IrO6PbSr2 [P21/c] by ML-r2SCAN meta-GGA -> highest phonon frequency 678 cm-1
C10H17NO3 [P21] by ML-r2SCAN meta-GGA -> highest phonon frequency 3288 cm-1
Ba2Cu2MnO2S2 [I4/mmm] by ML-r2SCAN meta-GGA -> highest phonon frequency 505 cm-1
AsMg3P [P21/c] by ML-r2SCAN+rVV10 -> highest phonon frequency 407 cm-1
CNi2Tm4 [Fd-3m] by ML-r2SCAN meta-GGA -> highest phonon frequency 494 cm-1
FeSiTa [Pmmn] by ML-r2SCAN meta-GGA -> highest phonon frequency 444 cm-1
AlKO2 [P41212] by ML-r2SCAN meta-GGA -> highest phonon frequency 956 cm-1
Cr2NiO8Sr [R-3] by ML-r2SCAN+U -> highest phonon frequency 996 cm-1